Estimates for ideal, clean interfaces

ML-r2SCAN+rVV10 gives Fd-3m MgAl2O4(110) on Fm-3m ThO2(110) a work of separation per unit area of 1.46 J m-2.
ML-r2SCAN+rVV10 gives Al-terminated Ta2AlC (0001) with a RuAl (110) overlayer (remark: this method has passed no lab check, and failed one on pairs that react) an interface separation energy of 4.19 J m-2.
ML-r2SCAN+rVV10 predicts that Nd2O3 (0001) covered by Na2Te (111) has a work of separation per unit area of 0.42 J m-2.
ML-r2SCAN+rVV10 gives Ag (100) covered by TiTe2 (0001) a work of separation per unit area of 1.03 J m-2.
ML-r2SCAN+rVV10 gives Pm-3m MgPd(110) on Pm-3m HoHg(110) a work of separation per unit area of 2.2 J m-2.
ML-r2SCAN+rVV10 predicts that Er2O2Se (0001) covered by Cr5B3 (112) (remark: this method failed a lab check: work of separation) has a work of separation per unit area of 2.41 J m-2.
ML-r2SCAN+rVV10 gives t-ZrO2 (100) covered by Bi2Ir2O7 (100) (remark: this method failed a lab check: work of separation) a work of separation per unit area of 1.62 J m-2.
ML-r2SCAN+rVV10 gives hexagonal NbN (10-10) covered by Fe3O4 (110) a work of separation per unit area of 1.88 J m-2.